ML estimates for materials that may not exist.

[ML-r2SCAN] Cd2Hf9Ge2TeO26 (space group Cm) (remark: without LO-TO splitting): highest-frequency Γ mode without LO–TO splitting = 825 cm^-1
[ML-r²SCAN+U] Mg2CeSbO6 (space group C2/m) (remark: without LO-TO splitting): highest-frequency Γ mode without LO–TO splitting = 704 cm^-1
[ML-r2SCAN] GaNi3 (space group I4/mmm) (remark: without LO-TO splitting): highest-frequency Γ mode without LO–TO splitting = 281 cm^-1
[ML-r2SCAN] B2CuSnO6 (space group P2_1/m) (remark: without LO-TO splitting): highest-frequency Γ mode without LO–TO splitting = 1378 cm^-1